Rough figures, taken from calculations and perturbed at random

approximate HSE06 run on wurtzite AlN, C_N-Si_Al pair (remark: C_N(+5) may not be converged) finished: binding energy evaluated at the valence band's top = -1.42 eV
approximate HSE06 run on MgO in Fm-3m, one B atom in place of a host Mg atom with a vacancy left by a missing O atom as its nearest neighbour (remark: B_Mg–v_O can rearrange into a lower defect; some electrons of B_Mg(-2) may be the host's own) finished: binding energy evaluated at the conduction band's bottom = 1.04 eV
approximate HSE06 run on alpha-Al2O3 in R-3c, F_O-Y_Al complex (remark: some electrons of F_O–Y_Al(-2) may be the host's own) finished: energy lowering upon pairing, F_O(-1) + Y_Al(0) + e⁻ → F_O–Y_Al(-2) = 1.64 eV
approximate HSE06 run on zinc-blende SiC, C vacancy beside B on the C site finished: neutral-state association energy = 2.04 eV
approximate HSE06 run on HfZrO4 in Pc, substitutional Ga on the Hf sublattice paired with Ga in place of one Hf atom, an ordered alloy (remark: the host may rearrange around Ga_Hf–Ga_Hf(+1); a lower state of Ga_Hf–Ga_Hf(+1) may be missing; the host may rearrange around Ga_Hf(+1)) finished: Fermi-level-dependent binding energy at the host's own trapped hole's level = 1.17 eV
approximate HSE06 run on β-Ga2O3, substitutional iron on the gallium sublattice beside carbon in place of one oxygen atom finished: binding energy of the complex formed via C_O(+3) + Fe_Ga(0) → C_O–Fe_Ga(+3) = 0.56 eV
approximate HSE06 run on monoclinic HfO2, Ta substituting for Hf as a nearest neighbour of one Mg atom in place of a host Hf atom finished: binding energy of the pair in charge state -2 = -0.03 eV
approximate HSE06 run on bixbyite In2O3 in Ia-3, single Mg atom replacing In with one Ti atom in place of a host In atom as its nearest neighbour finished: reaction energy gain for Mg_In(0) + Ti_In(+1) → Mg_In–Ti_In(+1) = 0.04 eV